Estimated by a model fitted to DFT

- P41212 SiO2(001) on Pnma Sr3GeO(010): ML-estimated r²SCAN+rVV10 separation work 3 J/m²
- Ir(110)/LiZn(100): ML-estimated r²SCAN+rVV10 separation work 3.9 J/m²
- CoSn2(101)/IrO2(110): ML-estimated r²SCAN+rVV10 separation work 2.1 J/m²
- YAg(100)/Y3TaO7(010): ML-estimated r²SCAN+rVV10 (remark: this method failed a lab check: work of separation) separation work 1.6 J/m²
- Pbcn FeAl3Si2(100) on I4/mcm TiSb2(110): ML-estimated r²SCAN+rVV10 separation work 2.2 J/m²
- LiOH(001)/trigonal GeO2(10-11): ML-estimated r²SCAN+rVV10 separation work 1 J/m²
- FeSn(0001)/Mg(10-10): ML-estimated r²SCAN+rVV10 separation work 2.1 J/m²
- YSi(010) with a Nb(110) overlayer: ML-estimated r²SCAN+rVV10 (remark: this method has passed no lab check, and failed one on pairs that react) ideal work of separation (W_sep) 2.4 J/m²
- NiSi2(111) with a Rh(001) overlayer: ML-estimated r²SCAN+rVV10 (remark: this method has passed no lab check, and failed one on pairs that react) ideal work of separation (W_sep) 4.7 J/m²
- NiAs(10-10)/InS(100): ML-estimated r²SCAN+rVV10 (remark: this method failed a lab check: work of separation) separation work 0.2 J/m²
- NdSb(100)/hexagonal CdSe(10-10): ML-estimated r²SCAN+rVV10 (remark: this method failed a lab check: work of separation) separation work 0.6 J/m²
- ScNbO4(11-1)/GdTaO4(11-1): ML-estimated r²SCAN+rVV10 separation work 2.2 J/m²
- Mo3Ge(100)/Cs2TeBr6(100): ML-estimated r²SCAN+rVV10 (remark: this method failed a lab check: work of separation) separation work 0.5 J/m²
- Zr2Se(100)/NiAl(111): ML-estimated r²SCAN+rVV10 separation work 2.4 J/m²
- PaAs2(001)/cubic PbTiO3(100): ML-estimated r²SCAN+rVV10 (remark: this method failed a lab check: work of separation) separation work 1.3 J/m²
- YPt3(110)/Ir2P(110): ML-estimated r²SCAN+rVV10 separation work 4.4 J/m²
- K2SiF6(110)/Na2PtO2(010): ML-estimated r²SCAN+rVV10 separation work 0.5 J/m²
- I4/mmm SrGa4(112) on P4/nmm AgLaOS(102): ML-estimated r²SCAN+rVV10 (remark: this method failed a lab check: work of separation) separation work 1 J/m²
- P6/mmm BaAg5(0001) on I-42d SiO2(101): ML-estimated r²SCAN+rVV10 (remark: this method failed a lab check: work of separation) separation work 2 J/m²
- F-43m ZnSe(110) on P-3m1 CaI2(0001): ML-estimated r²SCAN+rVV10 separation work 0.2 J/m²
- YCo5(10-10)/Ba2ZnN2(101): ML-estimated r²SCAN+rVV10 (remark: this method failed a lab check: work of separation) separation work 0.9 J/m²
- MoP(10-11)/BaSnO3(100): ML-estimated r²SCAN+rVV10 (remark: this method failed a lab check: work of separation) separation work 2.2 J/m²
- Pm-3m TmAu(111) on R-3m SnSb2Te4(0001): ML-estimated r²SCAN+rVV10 (remark: this method failed a lab check: work of separation) separation work 2 J/m²
- ZrSiS(001)/GaAs(100): ML-estimated r²SCAN+rVV10 (remark: this method failed a lab check: work of separation) separation work 0.4 J/m²
- W5Si3(100)/HfH2(112): ML-estimated r²SCAN+rVV10 separation work 2.4 J/m²
- ZrSi(111)/MgCl2(0001): ML-estimated r²SCAN+rVV10 (remark: this method failed a lab check: work of separation) separation work 0.3 J/m²
- AlF3(10-14)/Ag2SeO4(011): ML-estimated r²SCAN+rVV10 separation work 0.8 J/m²
- LaOCl(001) with a Hf(0001) overlayer: ML-estimated r²SCAN+rVV10 (remark: this method failed a lab check: a work of adhesion's change between two substrates) ideal work of separation (W_sep) 0.8 J/m²
- Bi2Ru2O7(110)/Ti5Si3(10-10): ML-estimated r²SCAN+rVV10 separation work 4.7 J/m²
- Mo2N(001)/CuAl(001): ML-estimated r²SCAN+rVV10 separation work 2.8 J/m²
- NbAu2(10-10)/BiOCl(001): ML-estimated r²SCAN+rVV10 (remark: this method failed a lab check: work of separation) separation work 1.5 J/m²
- I4/mcm Ta2Si(112) on Fm-3m Au(111): ML-estimated r²SCAN+rVV10 separation work 3.3 J/m²